ML-r2SCAN+rVV10 predicts that rhombohedral GaSbTeZn in R3m, no. 160 (at 300 K) has a CV of 1.40 MJ/(m³ K).

ML-r²SCAN predicts that trigonal CaCd2O3 in P-3m1, no. 164 (at 300 K) has a CV of 2.73 MJ/(m³ K).

ML-r²SCAN predicts that cubic Mg2N3Nb in F-43m, no. 216 (at 300 K) has a CV of 2.27 MJ/(m³ K).

ML-r2SCAN+rVV10 predicts that AgInTl4Te8 in C2 (at 300 K) has a CV of 1.13 MJ/(m³ K).

ML-r2SCAN+rVV10 gives rhombohedral Al2S5V2 in R3m, no. 160 (at 300 K) a CV of 1.89 MJ/(m³ K).

ML-r2SCAN+rVV10 gives rhombohedral Ba2H6O6Pb in R-3, no. 148 (at 300 K) a CV of 2.21 MJ/(m³ K).

ML-r²SCAN predicts that tetragonal CuInS4Zn2 in I-42m, no. 121 (at 300 K) has a CV of 1.85 MJ/(m³ K).

ML-r2SCAN+rVV10 predicts that orthorhombic As4Ir2S7Se7 in Pmmn, no. 59 (at 300 K) has a CV of 1.52 MJ/(m³ K).

ML-r2SCAN+rVV10 gives rhombohedral DyRbS2 in R-3m, no. 166 (at 300 K) a CV of 1.44 MJ/(m³ K).

ML-r²SCAN gives rhombohedral CdNi2O4 in R-3m, no. 166 (at 300 K) a CV of 2.93 MJ/(m³ K).

ML-r2SCAN+U predicts that monoclinic As2Cr2S7 in C2/c, no. 15 (at 300 K) has a CV of 1.66 MJ/(m³ K).

ML-r2SCAN+U gives trigonal AgF6IrNa in P-31c, no. 163 (at 300 K) a CV of 2.45 MJ/(m³ K).

ML-r²SCAN predicts that monoclinic AlMg4Nb2Pt8Sb7Ti2 in Cc, no. 9 (at 300 K) has a CV of 1.92 MJ/(m³ K).

ML-r2SCAN+rVV10 predicts that triclinic AuBr4K in P-1, no. 2 (at 300 K) has a CV of 1.28 MJ/(m³ K).

ML-r2SCAN+rVV10 predicts that tetragonal GeMgSb2 in I-42d, no. 122 (at 300 K) has a CV of 1.25 MJ/(m³ K).

ML-r2SCAN+U predicts that rhombohedral CrFeO5Ta in R-3m, no. 166 (at 300 K) has a CV of 2.73 MJ/(m³ K).